ML estimates for real and hypothetical materials

When the point defect F_O in rhombohedral AgAlO₂ in No. 166 is calculated with ML-HSE06 hybrid DFT (remark: further charges may be stable), the ε(0/1+) − E_v is 2.69 eV.
We ran ML-HSE06 hybrid DFT on the point defect La_Sr in trigonal SrPdTeO₆ in No. 149 (remark: further charges may be stable) and found that its ε(0/1+) − E_v is 2.46 eV.
When the point defect Va_N in hexagonal GaN in No. 186 is calculated with ML-r2SCAN with HSE06 band edges (remark: further charges may be stable), the ε(0/1+) − E_v is 2.99 eV.
When the point defect Sb_Ga in cubic ordered Ga₀.₂₅Al₀.₇₅Sb in No. 215 is calculated with ML-r2SCAN+rVV10 with HSE06 band edges (remark: further charges may be stable), the ε(0/1+) − E_v is 0.85 eV.
When the point defect F_Te in orthorhombic InAsTe in No. 62 is calculated with ML-HSE06 hybrid DFT (remark: further charges may be stable), the ε(0/1+) − E_v is 0.58 eV.
When the point defect Ca_Na in tetragonal Na₂PdH₄ in No. 123 is calculated with ML-r2SCAN with HSE06 band edges (remark: further charges may be stable), the ε(0/1+) − E_v is 3.05 eV.
We ran ML-HSE06 hybrid DFT on the point defect Hᵢ in orthorhombic ordered In₀.₅Al₀.₅As in No. 26 (remark: further charges may be stable) and found that its ε(0/1+) − E_v is 0.83 eV.
We ran ML-r2SCAN with HSE06 band edges on the point defect Al_Y in cubic YF₃ in No. 221 (remark: further charges may be stable) and found that its ε(0/1+) − E_v is 2.12 eV.
When the point defect Co_Al in rhombohedral CdAlAsSe in No. 160 is calculated with ML-DD-RSH-CAM (remark: further charges may be stable), the ε(0/1+) − E_v is 0.01 eV.
When the point defect Ti_Sb in half-Heusler YNiSb is calculated with ML-HSE06 hybrid DFT (remark: further charges may be stable), the ε(0/1+) − E_v is 0.01 eV.
We ran ML-HSE06 hybrid DFT on the point defect Hᵢ in monoclinic AgSnO(AsO₄) in No. 15 (remark: further charges may be stable) and found that its ε(0/1+) − E_v is 2.30 eV.
We ran ML-r2SCAN with HSE06 band edges on the point defect Va_Mn in rhombohedral Mg₂₀Zn₇Mn₈O₃₅ in No. 148 (remark: further charges may be stable) and found that its ε(0/1+) − E_v is 0.56 eV.
When the point defect Hf_Y in rhombohedral CdY₄As₄S in No. 160 is calculated with ML-HSE06 hybrid DFT (remark: further charges may be stable), the ε(0/1+) − E_v is 0.74 eV.
We ran ML-HSE06 hybrid DFT on the point defect Sr_Rb in rhombohedral RbYS₂ in No. 166 (remark: further charges may be stable) and found that its ε(0/1+) − E_v is 3.25 eV.
When the point defect Zr_Lu in orthorhombic LuF₃ in No. 63 is calculated with ML-r2SCAN with HSE06 band edges (remark: further charges may be stable), the ε(0/1+) − E_v is 7.34 eV.
We ran ML-r2SCAN with HSE06 band edges on the point defect Y_Zn in rhombohedral ZnYO₂ in No. 166 (remark: further charges may be stable) and found that its ε(0/1+) − E_v is 1.73 eV.
When Si on In's site in Cu2InGaS4 in I-4 is calculated with ML-r2SCAN with HSE06 band edges (remark: further charges may be stable), the ε(0/1+) − E_v is 1.64 eV.
When the point defect Y_Cd in tetragonal ordered Cd₀.₂Zn₀.₈O in No. 119 is calculated with ML-r2SCAN with HSE06 band edges (remark: further charges may be stable), the ε(0/1+) − E_v is 1.84 eV.
We ran ML-HSE06 hybrid DFT on interstitial Li in LiGaS2 in I-42d (remark: further charges may be stable) and found that its ε(0/1+) − E_v is 3.80 eV.
When the point defect Cl_Se in monoclinic ScSe₂ in No. 12 is calculated with ML-HSE06 hybrid DFT (remark: further charges may be stable), the ε(0/1+) − E_v is 0.90 eV.
When Te vacancy in AgAuTeS3 in P21/m is calculated with ML-DD-RSH-CAM (remark: further charges may be stable), the ε(0/1+) − E_v is 0.17 eV.
When F on S's site in CaY6Si2S14 in P3 is calculated with ML-DD-RSH-CAM (remark: further charges may be stable), the ε(0/1+) − E_v is 3.32 eV.
We ran ML-HSE06 hybrid DFT on the point defect Va_Ra in monoclinic K₂Ra₂BaO₄ in No. 8 (remark: further charges may be stable) and found that its ε(0/1+) − E_v is 0.37 eV.
When the point defect Y_Ga in monoclinic GaCrO₄ in No. 12 is calculated with ML-DD-RSH-CAM (remark: further charges may be stable), the ε(0/1+) − E_v is 1.31 eV.
When the point defect S_Al in cubic MgAl₂S₄ in No. 227 is calculated with ML-HSE06 hybrid DFT (remark: further charges may be stable), the ε(0/1+) − E_v is 1.66 eV.
We ran ML-HSE06 hybrid DFT on the point defect Va_O in orthorhombic Cr₂Mo₃O₁₂ in No. 60 (remark: further charges may be stable) and found that its ε(0/1+) − E_v is 3.29 eV.
We ran ML-DD-RSH-CAM on the point defect Va_O in tetragonal ordered PbZr₀.₅Ti₀.₅O₃ in No. 99 (remark: further charges may be stable) and found that its ε(0/1+) − E_v is 3.58 eV.
We ran ML-r2SCAN with HSE06 band edges on the point defect Va_O in trigonal BaSnWO₆ in No. 149 (remark: further charges may be stable) and found that its ε(0/1+) − E_v is 3.15 eV.
We ran ML-DD-RSH-CAM on the point defect Hᵢ in tetragonal In₂MoO₆ in No. 136 (remark: further charges may be stable) and found that its ε(0/1+) − E_v is 2.65 eV.
When the point defect Te_Hg in monoclinic Be₂HgTe₃ in No. 9 is calculated with ML-DD-RSH-CAM (remark: further charges may be stable), the ε(0/1+) − E_v is 0.50 eV.
We ran ML-r2SCAN+rVV10 with HSE06 band edges on Br on Se's site in La4N2Se3 in C2/c (remark: further charges may be stable) and found that its ε(0/1+) − E_v is 2.39 eV.
We ran ML-HSE06 hybrid DFT on the point defect La_Ba in tetragonal BaCu₂O₂ in No. 141 (remark: further charges may be stable) and found that its ε(0/1+) − E_v is 2.61 eV.